Rough figures, taken from calculations and perturbed at random

approximate HSE06 gives Mg on Hf's site next to Mg on Hf's site in monoclinic HfO2 in P21/c (remark: the host may rearrange around Mg_Hf–Mg_Hf(+1); a lower state of Mg_Hf–Mg_Hf(+1) may be missing; the host may rearrange around Mg_Hf(+2)) a pair binding energy for a Fermi level at the host's own trapped hole's level of 0 eV. approximate HSE06 predicts that a complex of B substituting for Si and an extra, interstitial O atom in 4H-SiC (remark: B_Si–O_i can rearrange into a lower defect) has a binding energy (positive if they attract) (B_Si(-1) + O_i(0) → B_Si–O_i(-1)) of 0.76 eV. approximate HSE06 predicts that Sn on the Ga site beside a Fe_Ga substitution in wurtzite GaN in P63mc has a binding energy when E_F lies at mid-gap of 0.24 eV.